Estimated by a model fitted to DFT

* 4H-SiC, O on C's site next to interstitial Ni: estimated HSE06 (remark: shallow levels aren't counted) transition level for +1/0 relative to the VBM 2.23 eV
* polar orthorhombic hafnia in Pca2<sub>1</sub>, complex formed by Sc on the Hf site and interstitial vanadium: ML-estimated HSE06 (remark: shallow levels aren't counted) (−/2−) CTL above the VBM 5.09 eV
* c-Si, N at an interstitial site next to substitutional vanadium: estimated HSE06 hybrid DFT binding energy of the complex (energy cost of separating the pair) for vanadium_Si× + Nᵢ× → (vanadium_Si-Nᵢ)× 1.51 eV
* α-Al2O3, interstitial Fe next to interstitial Mn: ML-HSE06 (remark: shallow levels aren't counted) energy of the +1/0 transition below the conduction band bottom 2.49 eV
* wurtzite GaN, S_N substitution next to Sb on the Ga site: estimated HSE06 binding energy (positive if they attract) (Fermi level at the valence band's top) -1.43 eV